Q: What does ML-DFT (r2SCAN) give for the (001) facet of Co₂GdSi₂ (space group I4/mmm)?
A: The workfunction is 2.63 eV.

Task: estimate the ML-DFT (r2SCAN) result for the (100) facet of Sn₂Cd₂Zn₂PrCa (space group P4̄).
Answer: workfunction 3.67 eV

Task: estimate the ML-DFT (r2SCAN) result for the (101) facet of AuTa₈ (space group I4/mmm).
Answer: workfunction 4.04 eV

Q: What does ML-DFT (r2SCAN) give for the (112̄0) facet of Co₃V₂Ge (space group P6₃/mmc)?
A: The workfunction is 4.31 eV.